Surrogate-model predictions for known or invented materials.

Calculations on the (201) surface of Nd8AlCr7O24 (P-1) with ML-r2SCAN+U yield a γ_surf of 1.60 J m⁻². Calculations on amorphous Ti65Si25Ta10 oxide with ML-r2SCAN+rVV10 (remark: a learned potential made the glass) yield an E of 95 GPa. With ML-r2SCAN meta-GGA, we obtain for Zr4O6(OH)4·H2O (C2/c) an optical dielectric constant calculated with r2SCAN of 3.78. With ML-r2SCAN meta-GGA, we obtain for a (110)-oriented surface of NdSm6H3S6O6 (C2/c) (remark: 4f levels left out) an ionization potential (IP) of 5.12 eV.